Estimates for ideal, clean interfaces

We ran ML-r2SCAN+rVV10 on a P4/mbm Mo3B2(110)/P63/mmc osmium(10-11) stack and found that its work of separation W_sep is 6.7 J m⁻².

We ran ML-r2SCAN+rVV10 on I4/mmm TaNi2(001) on Pnma TiB(001) and found that its work of separation W_sep is 5.3 J m⁻².

When an Im-3m tungsten(110)/I-42m copper tungsten sulfide (001) stack is calculated with ML-r2SCAN+rVV10 (remark: this method failed a lab check: work of separation), the work of separation W_sep is 1.8 J m⁻².

When Fm-3m HfB12(100) on Pnma Sb2S3(100) is calculated with ML-r2SCAN+rVV10 (remark: this method failed a lab check: work of separation), the work of separation W_sep is 1.5 J m⁻².

We ran ML-r2SCAN+rVV10 on a Pm-3m LaZn(111)/Pnma lanthanum gallate (110) stack (remark: this method failed a lab check: work of separation) and found that its work of separation W_sep is 2.2 J m⁻².

When tin dioxide (100) covered by CuPd(110) is calculated with ML-r2SCAN+rVV10 (remark: this method failed a lab check: a work of adhesion's change between two substrates), the work of separation W_sep is 1.3 J m⁻².

We ran ML-r2SCAN+rVV10 on a P213 cobalt monosilicide (110)/Pm-3n trimolybdenum silicide (110) stack and found that its work of separation W_sep is 4.8 J m⁻².

When Pnma Ir2Si(001) on Pm-3m TlCl(100) is calculated with ML-r2SCAN+rVV10 (remark: this method failed a lab check: work of separation), the work of separation W_sep is 0.9 J m⁻².

When Be(0001) on PdSi(111) (MnP structure) is calculated with ML-r2SCAN+rVV10 (remark: this method has passed no lab check, and failed one on pairs that react), the work of separation W_sep is 2.3 J m⁻².

We ran ML-r2SCAN+rVV10 on a Fm-3m aluminum(111)/Pca21 zirconia(210) stack (remark: this method failed a lab check: work of separation) and found that its work of separation W_sep is 1.3 J m⁻².

We ran ML-r2SCAN+rVV10 on a P4/nmm zirconium monosulfide (001)/Pnma Cr3C(011) stack and found that its work of separation W_sep is 2.9 J m⁻².

We ran ML-r2SCAN+rVV10 on Pbam Ca2SnO4(010) on R-3m Sb2Te3(0001) and found that its work of separation W_sep is 0.4 J m⁻².

When a Pnma Pt2Ge3(100)/R-3m bismuth selenide (0001) stack is calculated with ML-r2SCAN+rVV10 (remark: this method failed a lab check: work of separation), the work of separation W_sep is 0.8 J m⁻².

We ran ML-r2SCAN+rVV10 on an Im-3m chromium(100)/P63mc KSnAs(10-10) stack (remark: this method failed a lab check: work of separation) and found that its work of separation W_sep is 1.8 J m⁻².

When a P6222 niobium digermanide (0001)/Pm-3m YbHg(100) stack is calculated with ML-r2SCAN+rVV10, the work of separation W_sep is 2.4 J m⁻².

When a R-3m copper aluminum oxide (01-12)/F-43m gallium arsenide (100) stack is calculated with ML-r2SCAN+rVV10, the work of separation W_sep is 0.8 J m⁻².

When Pm-3m ScAl3(110) on P3221 SiO2(01-11) is calculated with ML-r2SCAN+rVV10 (remark: this method failed a lab check: work of separation), the work of separation W_sep is 2.1 J m⁻².

When Al-terminated lithium aluminate (101) covered by AgMg(110) is calculated with ML-r2SCAN+rVV10 (remark: this method failed a lab check: a work of adhesion's change between two substrates), the work of separation W_sep is 1.6 J m⁻².

When a P63/mmc nickel antimonide (10-11)/I4/mcm Cr5B3(112) stack is calculated with ML-r2SCAN+rVV10, the work of separation W_sep is 3.7 J m⁻².

When P4/mmm FePt(001) on I41/amd Zr9S2(001) is calculated with ML-r2SCAN+rVV10, the work of separation W_sep is 4.5 J m⁻².

We ran ML-r2SCAN+rVV10 on an I4/mcm pentaniobium trisilicide (110)/P63/m Nb3Se4(10-10) stack and found that its work of separation W_sep is 1.9 J m⁻².

When a P4/mbm Hf3Si2(111)/Pm-3m ScPt3(100) stack is calculated with ML-r2SCAN+rVV10, the work of separation W_sep is 4.8 J m⁻².

When a P6222 niobium digermanide (10-10)/P4/mmm titanium aluminide (110) stack is calculated with ML-r2SCAN+rVV10, the work of separation W_sep is 2.8 J m⁻².

When a Pm-3m CoGa(110)/Pnma dicobalt silicide (100) stack is calculated with ML-r2SCAN+rVV10, the work of separation W_sep is 3.6 J m⁻².

We ran ML-r2SCAN+rVV10 on tungsten carbide-type tantalum nitride (10−10) covered by antimony(0001) (remark: this method has passed no lab check, and failed one on pairs that react) and found that its work of separation W_sep is 0.5 J m⁻².

We ran ML-r2SCAN+rVV10 on P6/mmm YSi2(10-10) on P42/mnm MnO2(100) (remark: this method failed a lab check: work of separation) and found that its work of separation W_sep is 1.8 J m⁻².

We ran ML-r2SCAN+rVV10 on an I4/m Nb4N5(001)/R-3m boron(01-12) stack (remark: this method failed a lab check: work of separation) and found that its work of separation W_sep is 2.6 J m⁻².

We ran ML-r2SCAN+rVV10 on P63/mmc Ru(0001) on Pnnm Pd2B(010) and found that its work of separation W_sep is 3.6 J m⁻².

We ran ML-r2SCAN+rVV10 on a P21/c Pd7Se2(001)/Pmmn ruthenium diboride (110) stack and found that its work of separation W_sep is 2.9 J m⁻².

When a P-3m1 SrMg2Bi2(10-11)/Fm-3m lithium antimonide (100) stack is calculated with ML-r2SCAN+rVV10, the work of separation W_sep is 0.9 J m⁻².

We ran ML-r2SCAN+rVV10 on a P63/mmc Ti2AlN(0001)/Pm-3n Nb3Pt(100) stack and found that its work of separation W_sep is 5.1 J m⁻².

We ran ML-r2SCAN+rVV10 on a R-3m SmSI(0001)/R-3m KTbS2(0001) stack and found that its work of separation W_sep is 0.2 J m⁻².